Estimated by a model fitted to DFT

Calculations on C on Hf's site next to F on O's site in HfO2 (Pca21) with estimated HSE (remark: shallow levels aren't counted) yield a (2+/+) CTL below the CBM of 5.23 eV.